Machine-learning estimates, not calculations

GeSb2Te4(0001) (R-3m) with a NiSi2(110) (Fm-3m) overlayer was studied in ML-estimated r2SCAN+rVV10 (remark: this method failed a lab check: work of separation), where its work of separation (WoS) equals 0.46 J/m2.

Hf(10-10) (P6_3/mmc) with a Ti2C(111) (Fd-3m) overlayer was studied in ML-estimated r2SCAN+rVV10, where its work of separation (WoS) equals 5.07 J/m2.

Within ML-estimated r2SCAN+rVV10, Fd-3m PrMg2(111) on P-6m2 WC(10-11) is found to have a work of separation (WoS) of 3.09 J/m2.

Within ML-estimated r2SCAN+rVV10, FeAl6(001) (Cmcm) with a Ta6S(001) (C2/c) overlayer is found to have a work of separation (WoS) of 4.3 J/m2.

Tc(0001) (P6_3/mmc) with a PtSi(011) (Pnma) overlayer was studied in ML-estimated r2SCAN+rVV10, where its work of separation (WoS) equals 3.44 J/m2.

Cu3Al(001) (Pmmn) with an YCu5(0001) (P6/mmm) overlayer was studied in ML-estimated r2SCAN+rVV10, where its work of separation (WoS) equals 3.34 J/m2.

Within ML-estimated r2SCAN+rVV10, ZrB12(100) (Fm-3m) with an YMg(100) (Pm-3m) overlayer is found to have a work of separation (WoS) of 3.89 J/m2.

AlF3(11-20) (R-3c) with a Ni3Ge(110) (Pm-3m) overlayer was studied in ML-estimated r2SCAN+rVV10 (remark: this method failed a lab check: work of separation), where its work of separation (WoS) equals 0.67 J/m2.

CaSO4(100) (Cmcm) with an Ag3Sn(100) (Pmmn) overlayer was studied in ML-estimated r2SCAN+rVV10 (remark: this method failed a lab check: work of separation), where its work of separation (WoS) equals 0.39 J/m2.

Within ML-estimated r2SCAN+rVV10, Li2CN2(101) (I4/mmm) with a BaSnF6(01-12) (R-3) overlayer is found to have a work of separation (WoS) of 0.54 J/m2.

Within ML-estimated r2SCAN+rVV10, I4/m Nb4N5(001) on P4/nmm AcOBr(001) (remark: this method failed a lab check: work of separation) is found to have a work of separation (WoS) of 0.39 J/m2.

ZnGa2O4(110) (Fd-3m) with an Ag2SeO4(011) (Fddd) overlayer was studied in ML-estimated r2SCAN+rVV10, where its work of separation (WoS) equals 1.08 J/m2.

Within ML-estimated r2SCAN+rVV10, AlGaN2(010) (Pmc2_1) [wurtzite (10-10)] with a RbDyO2(0001) (R-3m) overlayer is found to have a work of separation (WoS) of 0.52 J/m2.

Within ML-estimated r2SCAN+rVV10, CaWO4(001) (I4_1/a) with an YB2(11-20) (P6/mmm) overlayer (remark: this method failed a lab check: work of separation) is found to have a work of separation (WoS) of 1.32 J/m2.

Within ML-estimated r2SCAN+rVV10, PrMg(100) (Pm-3m) with an AlB2(10-12) (P6/mmm) overlayer is found to have a work of separation (WoS) of 3.17 J/m2.

Within ML-estimated r2SCAN+rVV10, Imma BaAg2(011) on P63/mmc Sc2O2S(0001) (remark: this method failed a lab check: work of separation) is found to have a work of separation (WoS) of 0.69 J/m2.

Sr2Ge(100) (Pnma) with a B(01-12) (R-3m) overlayer was studied in ML-estimated r2SCAN+rVV10, where its work of separation (WoS) equals 2.02 J/m2.

PdAs2(111) (Pa-3) with an YSi(010) (Cmcm) overlayer was studied in ML-estimated r2SCAN+rVV10, where its work of separation (WoS) equals 2.69 J/m2.

Within ML-estimated r2SCAN+rVV10, Bi2Se3(0001) (R-3m) with a Bi3Se4(0001) (R-3m) overlayer (remark: this method failed a lab check: work of separation) is found to have a work of separation (WoS) of 0.33 J/m2.

Within ML-estimated r2SCAN+rVV10, TiAl3(112) (I4/mmm) with a PdCu3(110) (Pm-3m) overlayer is found to have a work of separation (WoS) of 3.72 J/m2.

Pm-3m MgAg(111) on Fm-3m Pt(111) was studied in ML-estimated r2SCAN+rVV10, where its work of separation (WoS) equals 3.34 J/m2.

P4/nmm ZrSiS(001) on Fm-3m SrCl2(111) was studied in ML-estimated r2SCAN+rVV10 (remark: this method failed a lab check: work of separation), where its work of separation (WoS) equals 0.2 J/m2.

Within ML-estimated r2SCAN+rVV10, CuPd(110) on Al-ended Ta2AlC(0001) (211 MAX structure) (remark: this method has passed no lab check, and failed one on pairs that react) is found to have an interfacial cleavage energy of 4.18 J/m2.

Ti8C5(01-12) (R-3m) with a Na(100) (Im-3m) overlayer was studied in ML-estimated r2SCAN+rVV10, where its work of separation (WoS) equals 0.85 J/m2.